Estimates, from a fitted model

# ML-estimated mean atomic volume [Å³]; ML-estimated Debye θ [kelvin]
ZrBH5Ge6Cl4O2, 19.18 215
Gd₄SnI₆ (gadolinium tin iodide), 36.7 146
Rb2LiScF6, 14.85 350
LiNaPrNbO5, 12.80 432
NaPH3O3F, 11.20 352
B₇S₁₃Cl₁₃Br₂C₂, 23.1 193
Ti₀.₈Nb₀.₈Hf₀.₃₈Zr₀.₀₂AlC, 14.44 537
Nb₀.₁₅Mn₀.₈₅C₄ (niobium manganese carbide), 9.37 690
ZrCaTi intermetallic, 26.2 267
Gd₄C₂S₂.₉₇Mn₀.₀₃O₇, 14.71 332
Rb7BaLu2B15O30, 14.41 324
Rb₅SbSe₃I₂, 40.9 122
ZnAg2Sn4Se3S4, 24.1 191
YSc₃B₄O₁₂, 10.65 629
K₄SrGd₂Cr₄O₁₅, 15.95 335
K4Ga7In2, 28.0 223
Cs2CNSClO4, 21.6 167
Ti₃Ga₂NiN (titanium gallium nickel nitride), 13.11 475
W₂CSe, 14.64 294
Cs₂Dy₂Cd₃O₇ (cesium dysprosium cadmium oxide), 16.64 282
Gd4ScBi6Cl3O15, 16.35 287
Ba2TbPtS6, 24.4 246
Ru₂IN₂F₉ (Pnma, #62), 16.66 173
GaP₅ (gallium phosphide), 19.44 391